Values estimated by a neural network for real and hypothetical materials (not first-principles results)

ML-DFT-r2SCAN gives Sn2Nd3O6Cl5 [C2/m] a hole mass of 3.21 m0.
ML-r2SCAN+rVV10 with HSE06 band edges gives iridium at the aluminum position in AlBa3As3 [Pmc21] (remark: further charges may be stable) a (0/+) donor level above the valence band of 0.32 eV.
ML-r2SCAN+rVV10 with HSE06 band edges gives TiN(001) on SnO2(110) (rutile structure) an n-type barrier height of -0.60 eV.
ML-DFT-r2SCAN gives Ru2B3 on top of CdTe(110) an areal energy density of the interface of 1.32 J/m^2.
ML-DFT-r2SCAN predicts that NaAgMgF4 [Imma] has a heat of formation of -2.79 eV per atom.
ML-DFT-r2SCAN predicts that Rh4LaSi2 [Pnnm] has a heat of formation of -0.95 eV per atom.
ML-DFT-r2SCAN gives Cr3FeO8 [P63mc] (remark: without LO-TO splitting) a highest phonon wavenumber at q = 0 (without LO–TO splitting) of 786 1/cm.
ML-r2SCAN with HSE06 band edges predicts that VSi2 on top of β-Ga2O3(001) (remark: this method failed a lab check) has an n-type barrier height of 0.25 eV.
ML-DFT-r2SCAN gives Sc4CuO6 [Cmcm] a modulus of rigidity of 74 GPa.
ML-DFT-HSE06 predicts that Ga6Si2HgS13O [P21] has an estimated energy gap of 3.06 eV.
ML-r2SCAN+rVV10 gives a (100) slab of Ti8C3N4 [C2/m] a vacuum work function of 3.51 eV.
an ML model of a learned potential gives glassy Ga54Se37Si9 a density of 4.56 g/cm³.
ML-r2SCAN with HSE06's shift predicts that amorphous Se51Ti43B6 oxide (remark: a learned potential made the glass; this method failed a lab check) has an estimated Tauc-plot optical bandgap of 3.98 eV.
ML-DFT-r2SCAN predicts that Mn2MoO5 [I41/amd] has a mean κ_lat at room temperature with no phonon–isotope scattering (r2SCAN phonon BTE) of 1.79 W/mK.
ML-HSE06+SOC predicts that the InxAl1−xP (x = 0.25)–Si heterointerface grown on AlAs(110) (remark: this method failed a lab check) has a conduction band lineup (second layer measured from the first layer) of -0.39 eV.
ML-DFT-r2SCAN gives melt-quenched amorphous Y63Si29P8 (remark: a learned potential made the glass) a formation energy per atom of -0.67 eV per atom.
ML-r2SCAN+rVV10 predicts that glassy Ta2O5-TiO2-La2O3-HfO2 (23 mol% Ta2O5, 23 mol% HfO2 and 12.2 mol% La2O3, balance TiO2) (remark: a learned potential made the glass) has a formation energy per atom of -3.38 eV per atom.
ML-DFT-r2SCAN predicts that SrGa13 [Fm-3c] has an incompressibility of 62 GPa.
ML-HSE06 with spin-orbit coupling where it matters, over all directions predicts that CdSr4O5 [R-3m] has an average electron effective mass of 0.41 m0.
ML-r2SCAN+rVV10 gives glassy Ga0.72La0.28O1.5 (remark: a learned potential made the glass) a density of 5.51 g/cm³.
ML-r2SCAN+rVV10 predicts that AlGa2LaO6 [C2/c] has a modulus of rigidity of 49 GPa.
ML-DFT-HSE06 predicts that ZrInTbS5 [P-1] has an electronic contribution to the dielectric constant of 6.73.
ML-DFT-r2SCAN predicts that Hf7ScS12 [C2/m] has a heat of formation of -1.83 eV per atom.
ML-r2SCAN with HSE06 band edges predicts that YAg on top of H-terminated diamond(001) (remark: this method failed a lab check) has an n-type barrier height of 3.78 eV.